compound & space group & system & theory & remark & result \\
\hline
Rb2PtS2 & Cmc21 & interstitial Cl, in the growth that favours it most & ML-r²SCAN with HSE06 band edges & further charges may be stable & defect formation enthalpy with the Fermi energy at midgap 1.83 eV \\
titanium boron lithium oxide glass (B/(Ti+B+Li) = 0.12, Li/(Ti+B+Li) = 0.06) & - & - & ML-r²SCAN+rVV10 & a learned potential made the glass & formation energy E$_{f}$ -3.17 eV/atom \\
orthorhombic LuFe$_{2}$BC & Cmcm & - & ML-PBEsol & - & ρ(300 K) 43.0 μΩ-cm \\
tetragonal CuAl$_{3}$P$_{2}$Se$_{2}$ & P$\bar{4}$m2 & Co incorporated on the Cu sublattice, in the growth that favours it most & ML-r²SCAN with HSE06 band edges & further charges may be stable & defect formation enthalpy with the Fermi energy at midgap 0.76 eV \\
Pnma Ca$_{2}$Sn(001)/Pnma P$_{2}$O$_{5}$(100) interface & - & - & ML-r²SCAN+rVV10 with HSE06 band edges & - & valence-band offset (Ca$_{2}$Sn minus P$_{2}$O$_{5}$) 6.88 eV \\
tetragonal Mg$_{3}$AlC(310) surface & P4/mbm & - & ML-r2SCAN & - & WF 3.61 eV \\
As–Te–Se glass (11 at.% As, 15 at.% Te and 74 at.% Se) & - & - & ML-r²SCAN+rVV10 & a learned potential made the glass & formation energy E$_{f}$ 0.08 eV/atom \\
tetragonal Be$_{6}$GeMo$_{4}$WN$_{12}$ & P$\bar{4}$ & Mo on the N site & ML-HSE06 & further charges may be stable & (0/−) thermodynamic transition level above the valence band edge 1.25 eV \\
Zr8U3N12 & P2/c & - & ML-PBEsol & - & K$_{0}$ 247 GPa \\
cubic BaGd$_{2}$O$_{4}$ & Fd$\bar{3}$m & - & ML-r2SCAN & - & estimated E$_{g}$ 3.60 eV \\
ZrHfAlO$_{x}$ glass (Zr:Hf:Al = 50:35:15) & - & - & ML-r²SCAN+rVV10 & a learned potential made the glass & formation energy E$_{f}$ -3.62 eV/atom \\
F$\bar{4}$3m ScPtSb(110)/Fd$\bar{3}$m Bi$_{2}$Sn$_{2}$O$_{7}$(110) interface & - & - & ML-r²SCAN+rVV10 with HSE06 band edges & - & valence-band offset (ScPtSb minus Bi$_{2}$Sn$_{2}$O$_{7}$) 3.05 eV \\
monoclinic AuInS & P2$_{1}$/c & - & ML-HSE06 & - & electronic part of the relative permittivity (ε$_{el}$) 11.3 \\
orthorhombic TlGeS$_{2}$ & Pnma & - & ML-r²SCAN, without spin-orbit coupling, over all directions & - & m$_{e}$* 0.58 m₀ \\
orthorhombic Y$_{2}$Cu$_{2}$Ag & Cmmm & - & ML-r²SCAN, quasi-harmonic to first order & - & α$_{V}$/3 at room temperature (r2SCAN) 14.5 ppm/°C \\
Mn2CrVTe6 & R3 & - & ML-r²SCAN+rVV10 & - & E$_{f}$ -0.46 eV/atom \\